Estimated by a model fitted to DFT

Calculations on substitutional N on the O site immediately neighbouring substitutional Cu on the Zr site in monoclinic ZrO2 with estimated HSE06 yield a stabilization energy of the pair in Cu_Zr(-2) + N_O(-1) → Cu_Zr–N_O(-3) of -0.11 eV.

With surrogate HSE06, we obtain for a nearest-neighbor pair of a rhenium atom occupying an aluminum site and a C_Al substitution in α-Al2O3 a fixed-charge binding energy for C_Al(-3) + Re_Al(0) → C_Al–Re_Al(-3) of 2.64 eV.

With estimated HSE06, we obtain for Ba on Si's site next to Zn on C's site in 4H-SiC in P63mc a binding energy associated with Ba_Si(0) + Zn_C(0) → Ba_Si–Zn_C(0) of 2.72 eV.

With surrogate HSE06, we obtain for Ti on Al's site next to interstitial H in wurtzite AlN in P63mc an energy gain upon Ti_Al(+1) + H_i(+1) → Ti_Al–H_i(+2) of -0.44 eV.

Calculations on the C-on-O substitution next to substitutional B on the La site in hexagonal La2O3 in P-3m1 with estimated HSE06 yield a complex binding energy for total charge +6 of 2.23 eV.

Calculations on In replacing an Y atom next to interstitial Na in cubic Y2O3 in Ia-3 with ML-HSE06 yield a binding energy (positive if they attract) (between neutral defects) of 0.72 eV.

Calculations on an extra, interstitial Li atom paired with interstitial Li in zinc-blende GaAs with ML-HSE06 yield a pair binding energy at total charge 0 of -0.12 eV.

Calculations on substitutional W on the Ge site next to a single Sn atom replacing Ge in rutile GeO2 in P42/mnm with ML-predicted HSE06 yield a pair binding energy (Sn_Ge(0) + W_Ge(+1) → Sn_Ge–W_Ge(+1)) of 0.02 eV.

Calculations on the 1NN complex of Y on the Si sublattice with one Sn atom in place of a host Si atom in β-Si3N4 with ML-estimated HSE06 yield a binding energy associated with Sn_Si(0) + Y_Si(+1) → Sn_Si–Y_Si(+1) of 0.2 eV.

With ML-HSE06, we obtain for a nearest-neighbor pair of the Zn vacancy and Ge at a Zn site in ZnTe in F-43m a binding energy (positive if they attract) (Ge_Zn(+2) + v_Zn(-2) → Ge_Zn–v_Zn(0)) of 1.27 eV.

Calculations on an extra Co atom between lattice sites directly beside N at an interstitial site in diamond cubic Si with ML-predicted HSE06 yield a fixed-charge binding energy (q = 0) of 1.56 eV.

Calculations on La on Zr's site next to O on Zr's site in HfZrO4 in Pc (an ordered alloy) with ML-estimated HSE06 yield a binding energy associated with La_Zr(-1) + O_Zr(-1) → La_Zr–O_Zr(-2) of 0.66 eV.

Calculations on beryllium in place of one hafnium atom next to substitutional lutetium on the hafnium sublattice in monoclinic HfO2 in P21/c with ML-predicted HSE06 yield a pair binding energy (Be_Hf(-2) + Lu_Hf(-1) → Be_Hf–Lu_Hf(-3)) of -0.15 eV.

With estimated HSE06, we obtain for a complex of Mo substituting for In and an extra, interstitial N atom in bixbyite In2O3 a binding energy (positive if they attract) (Mo_In(+3) + N_i(+2) → Mo_In–N_i(+5)) of -2.14 eV.

Calculations on a complex of gallium in place of one copper atom and a sodium atom occupying a copper site in cuprite Cu2O with estimated HSE06 yield an energy gain upon Ga_Cu(+1) + Na_Cu(0) → Ga_Cu–Na_Cu(+1) of 0.14 eV.

With estimated HSE06, we obtain for an interstitial P atom immediately neighbouring the Ag-on-In substitution in zinc-blende InP a pair binding energy (Ag_In(-1) + P_i(+2) → Ag_In–P_i(+1)) of 2.34 eV.

Calculations on substitutional Ta on the W site with substitutional La on the W site as its nearest neighbour in bulk 2H-WS2 with ML-estimated HSE06 yield an energy released by the reaction La_W(-2) + Ta_W(-1) → La_W–Ta_W(-3) of -0.92 eV.

Calculations on Si on the Mo sublattice with Y at a site normally held by Mo as its nearest neighbour in molybdenite (MoS2) in P63/mmc with ML-predicted HSE06 yield an energy lowering upon pairing, Si_Mo(0) + Y_Mo(-1) → Si_Mo–Y_Mo(-1) of 0.64 eV.

Calculations on Ba on the B sublattice paired with one H atom in an interstitial position at nearest-neighbour distance in hexagonal BN with surrogate HSE06 yield a complex binding energy with E_F at the valence band's top of 1.18 eV.

With ML-predicted HSE06, we obtain for I on the N site next to Na replacing a Ga atom in wurtzite GaN an equilibrium binding energy at the valence band's top of 1.69 eV.

With ML-estimated HSE06, we obtain for the Cu_i-F_i pair in alpha-quartz SiO2 in P3221 a pair binding energy for a Fermi level at mid-gap of 1.45 eV.

With estimated HSE06, we obtain for a nearest-neighbor pair of substitutional Ta on the W sublattice and Ga on the W site in bulk 2H-WSe2 a binding energy (positive if they attract) (Fermi level at the valence band's top) of 0.55 eV.

With estimated HSE06, we obtain for a complex of a single H interstitial and an interstitial Cl atom at nearest-neighbour separation in diamond-cubic Ge an equilibrium binding energy at the valence band's top of 0.49 eV.

With ML-predicted HSE06, we obtain for a nearest-neighbor pair of an Y atom occupying a Ga site and C replacing a Ga atom in zinc-blende GaP in F-43m a pair binding energy (C_Ga(+1) + Y_Ga(0) → C_Ga–Y_Ga(+1)) of 0.46 eV.

With ML-estimated HSE06, we obtain for C on O's site next to N on O's site in zircon-type HfSiO4 a neutral-state association energy of 2.38 eV.

Calculations on Sr on Ti's site next to interstitial H in rutile TiO2 with estimated HSE06 yield a binding energy (positive if they attract) (Sr_Ti(0) + H_i(+1) → Sr_Ti–H_i(+1)) of 0.22 eV.

Calculations on the Ge_C-Li_i complex in C in Fd-3m with ML-estimated HSE06 yield a binding energy with pair and constituents neutral of 0.67 eV.

Calculations on a complex of the vanadium interstitial and substitutional manganese on the silicon site in sinoite (Si2N2O) with ML-estimated hybrid DFT (HSE06) yield a pair binding energy for (Mn_Si-vanadium_i)²⁺ formed from Mn_Si⁰ + vanadium_i²⁺ (> 0 is attractive) of 1.7 eV.

With ML-estimated HSE06, we obtain for the O_F-Sn_Ca complex in fluorite CaF2 a charge-conserving binding energy for O_F(0) + Sn_Ca(+2) → O_F–Sn_Ca(+2) of 0.55 eV.